Learned estimates of DFT results for materials that may not exist:

When non-crystalline SiAlScOxNy (Si:Al:Sc = 59:36:5, O:N = 63:37) is calculated with ML-HSE (remark: a learned potential made the glass), the estimated bandgap with tail states is 4.24 eV.
We ran ML-r²SCAN on non-crystalline Al0.68Si0.18Mg0.08Ti0.06O1.58 (remark: a learned potential made the glass) and found that its estimated bandgap with tail states is 3.29 eV.